Surrogate-model predictions

Formula; Functional; Remark; Result
I4/mmm Sr4P2O(110) on P4/nmm NdOBr(001); ML-r2SCAN+rVV10; -; ideal work of separation (W_sep) 0.3 J/m^2
Cmcm ScGe2(021) on Fm-3m ZrN(100); ML-r2SCAN+rVV10; -; ideal work of separation (W_sep) 1.9 J/m^2
C2/m Ni3Sn4(100)/P6/mmm hafnium diboride (10-11) interface; ML-r2SCAN+rVV10; -; ideal work of separation (W_sep) 3.2 J/m^2
Fm-3m ytterbium(100)/R-3 antimony triiodide (10-11) interface; ML-r2SCAN+rVV10; this method failed a lab check: work of separation; ideal work of separation (W_sep) 1.7 J/m^2
Pnma diniobium carbide (011)/P63/mmc copper aluminum oxide (10-10) interface; ML-r2SCAN+rVV10; this method failed a lab check: work of separation; ideal work of separation (W_sep) 2.1 J/m^2
Pm-3m niobium monoxide (100)/P63/mmc PtSb(10-10) interface; ML-r2SCAN+rVV10; -; ideal work of separation (W_sep) 2.1 J/m^2
I4/mmm K2MgH4(001) on P2/c InNbO4(010); ML-r2SCAN+rVV10; -; ideal work of separation (W_sep) 0.6 J/m^2
I4/mmm molybdenum disilicide (001)/Fm-3m rubidium chloride (110) interface; ML-r2SCAN+rVV10; this method failed a lab check: work of separation; ideal work of separation (W_sep) 0.4 J/m^2
Ag(111) on PbWO4(001) (scheelite structure); ML-r2SCAN+rVV10; this method failed a lab check: a work of adhesion's change between two substrates; separation work 0.6 J/m^2
Fm-3m SrTe(100) on P42/mcm AgTaF6(001); ML-r2SCAN+rVV10; -; ideal work of separation (W_sep) 0.9 J/m^2
P63/mmc AuSn(0001) on Fm-3m KF(100); ML-r2SCAN+rVV10; this method failed a lab check: work of separation; ideal work of separation (W_sep) 0.3 J/m^2
P63/mmc vanadium phosphide (10-10)/I-42m V3S(110) interface; ML-r2SCAN+rVV10; -; ideal work of separation (W_sep) 3 J/m^2
P-3m1 BaMg2As2(0001) on F-43m GaP(111)B; ML-r2SCAN+rVV10; -; ideal work of separation (W_sep) 1.4 J/m^2
P4/mbm Hf3Si2(110)/R-3m boron subarsenide (10-11) interface; ML-r2SCAN+rVV10; this method failed a lab check: work of separation; ideal work of separation (W_sep) 3.5 J/m^2
F-43m gallium arsenide (110)/R-3m CuRhO2(01-12) interface; ML-r2SCAN+rVV10; -; ideal work of separation (W_sep) 1.2 J/m^2
Pm-3m MgAg(110)/Pm-3m strontium titanate (110) interface; ML-r2SCAN+rVV10; this method failed a lab check: work of separation; ideal work of separation (W_sep) 1.2 J/m^2